Values estimated by a neural network for known or invented materials (not calculations)

[ML-r²SCAN+rVV10] Au₂Ru₈Pd₂Ti₅Si₃ (space group No. 139): net magnetic moment μ = 0.000 Bohr magnetons per atom
[ML-r²SCAN] HgZn3(CO3)4 (space group R32): optical refractive index = 1.83
[ML-r²SCAN with HSE06's shift] In₂O₃-Ga₂O₃-Al₂O₃ glass (molar ratio 75:18:7) (remark: a learned potential made the glass; this method failed a lab check): real part of the refractive index at 633 nm = 2.067
[ML-r²SCAN+rVV10] BeO(0001)A (P6₃mc) with an InP(110) (F4̄3m) overlayer: closest atomic contact across the interface = 2.18 Å